1. CaNb2O4 (Fddd): ML-r2SCAN+U vibrational free energy (298 K) 46 meV/atom
2. RuAl(110) on MgSiN2(100) (β-NaFeO2 structure): ML-r2SCAN+rVV10 spacing 1.96 Å
3. Nb2Mn3Ge (R-3m): ML-DFT (r2SCAN) bulk over shear modulus 1.29
4. glassy (MgO)0.92(HfO2)0.08: ML-r2SCAN+rVV10 (remark: a learned potential made the glass) mean coordination of the cations 4.81
5. WIr9Zn2 (P4/mmm): ML-DFT (r2SCAN) interband ε2 (2 eV) 40.6
6. Hf2Pt3Zn (P-3m1): ML-DFT (r2SCAN) reflectance (dip in reflectance) 28.8 %
7. V2Ni13 (P-1): ML-DFT (r2SCAN) cohesive energy 4.73 eV/atom
8. C3H5F3O8 (Cmc21): ML-r2SCAN+rVV10 shifted to the HSE06 gap birefringence at 589 nm 0.102